## a-Zn₀.₈₆Si₀.₀₉Bi₀.₀₅O₀.₃₇₃N₀.₄₉₅
ML-r2SCAN+rVV10 results
remark: a learned potential made the glass
formation energy per atom: -0.87 eV/atom

## a-(Al₂O₃)₀.₅₃₈(BaO)₀.₂₉₂(HfO₂)₀.₁₆₉
ML-r2SCAN+rVV10 results
remark: a learned potential made the glass
formation energy per atom: -3.33 eV/atom

## Ca₆₁W₃₂Ir₅Mo₂ metallic glass
ML-DFT (r2SCAN) results
remark: a learned potential made the glass
formation energy per atom: 0.28 eV/atom

## a-Ge₆₃As₁₁Se₂₆
ML-r2SCAN+rVV10 results
remark: a learned potential made the glass
formation energy per atom: 0.03 eV/atom

## a-Hf₀.₆₅Al₀.₃₅O₁.₁₅₃N₀.₄₄₈
ML-r2SCAN+rVV10 results
remark: a learned potential made the glass
formation energy per atom: -2.97 eV/atom

## a-Bi₇Si₄₆Te₄₇
ML-r2SCAN+rVV10 results
remark: a learned potential made the glass
formation energy per atom: 0.05 eV/atom

## amorphous Ge15As17Se68
ML-r2SCAN+rVV10 results
remark: a learned potential made the glass
formation energy per atom: -0.10 eV/atom

## a-(HfO₂)₀.₈₅(GeO₂)₀.₁₅
ML-r2SCAN+rVV10 results
remark: a learned potential made the glass
formation energy per atom: -3.43 eV/atom

## a-Ti₀.₇₂Mg₀.₂₈O₁.₂₃N₀.₃₂₇
ML-r2SCAN+rVV10 results
remark: a learned potential made the glass
formation energy per atom: -2.85 eV/atom

## Co₅₅Fe₆B₃₉ metallic glass
ML-DFT (r2SCAN) results
remark: a learned potential made the glass
formation energy per atom: -0.04 eV/atom

## amorphous Ba45P32La23 oxide
ML-r2SCAN+rVV10 results
remark: a learned potential made the glass
formation energy per atom: -3.19 eV/atom

## a-Nb₂O₅
ML-r2SCAN+rVV10 results
remark: a learned potential made the glass
formation energy per atom: -2.83 eV/atom